ML-r2SCAN+rVV10 gives Rb3Rh2Br9 [P6_3/mmc] a me* of 1.33 m_e.
ML-HSE06 + SOC predicts that In0.375Ga0.625As/In0.875Al0.125As0.1875P0.8125 on Si(110) (remark: this method failed a lab check) has a barrier height for holes going from In0.375Ga0.625As to In0.875Al0.125As0.1875P0.8125 of 0.41 eV.
ML-r2SCAN gives YScFe2Zn [Imm2] a modulus of rigidity (G) of 38.4 GPa.
ML-HSE06 + SOC gives Al0.375Ga0.625As0.1875Sb0.8125/In0.3125Al0.6875As0.75Sb0.25 grown on GaSb(001) (remark: this method failed a lab check) a barrier height for holes going from Al0.375Ga0.625As0.1875Sb0.8125 to In0.3125Al0.6875As0.75Sb0.25 of 0.35 eV.
ML-r2SCAN+rVV10 with HSE06 band edges predicts that single-layer indium monoselenide on a ruthenium(10-10) electrode (remark: this method failed a lab check) has an n-type SBH of 1.02 eV.
ML-HSE06 gives RuSeO [Fdd2] an estimated band gap Eg of 0.96 eV.
ML-PBEsol predicts that the (111) LuScFe2 surface [Fm-3m] has a specific surface energy of 1.56 J/m^2.
ML-RPBE gives the (010) surface of Sc3CuN [Cmcm] a C adsorption energy (RPBE) of 1.24 eV.
ML-r2SCAN predicts that ZrMo2B2 [P4/mbm] has a B0 of 262 GPa.
ML-r2SCAN predicts that amorphous Al39Ge28Zn23Ga10 oxide (remark: a learned potential made the glass) has an ε(0) of 9.6.
ML-r2SCAN predicts that a neutral V_N center in Ti5N6 [C2/m] (at the N-rich extreme) has a formation energy E_f of 2.63 eV.
ML-HSE06 gives KYbAs2O7 [R3] a high-frequency relative permittivity of 2.67.